{"formula": "NaBa₂ReN₄", "sg": "#11", "case": "(001) face", "xc": "ML-DFT-r2SCAN", "ionization energy [eV]": 2.8}
{"formula": "GePH3", "sg": "C2/m", "case": "(20-1) surface", "xc": "ML-r2SCAN+rVV10", "ionization energy [eV]": 5.6}
{"formula": "Ga(PO₂)(PO₃)₄", "sg": "#82", "case": "(100) face", "xc": "ML-r2SCAN+rVV10", "ionization energy [eV]": 8.9}
{"formula": "C₃₀H₃₂N₂O₈", "sg": "#2", "case": "(100) face", "xc": "ML-r2SCAN+U+rVV10", "ionization energy [eV]": 5.4}
{"formula": "AsCs", "sg": "#14", "case": "(100) face", "xc": "ML-r2SCAN+rVV10", "ionization energy [eV]": 1.7}
{"formula": "Ag2GeIrS4", "sg": "Pbam", "case": "(100) surface", "xc": "ML-DFT-r2SCAN", "ionization energy [eV]": 5.3}
{"formula": "CoPt₄S₅", "sg": "#131", "case": "(105) face", "xc": "ML-DFT-r2SCAN", "ionization energy [eV]": 5.6}
{"formula": "K₆Ca₃Al₂Cd₃Sb₈", "sg": "#115", "case": "(112) face", "xc": "ML-r2SCAN+rVV10", "ionization energy [eV]": 3.5}
{"formula": "Cs3Nb2I9", "sg": "P63/mmc", "case": "(10-11) surface", "xc": "ML-r2SCAN+rVV10", "ionization energy [eV]": 4.6}
{"formula": "SrTiGe₃O₉", "sg": "#188", "case": "(0001) face", "xc": "ML-DFT-r2SCAN", "ionization energy [eV]": 4.4}
{"formula": "LaSbTe", "sg": "Pnma", "case": "(100) surface", "xc": "ML-DFT-r2SCAN", "ionization energy [eV]": 4.2}
{"formula": "Ca₃NbN₃", "sg": "#63", "case": "(021) face", "xc": "ML-DFT-r2SCAN", "ionization energy [eV]": 2.4}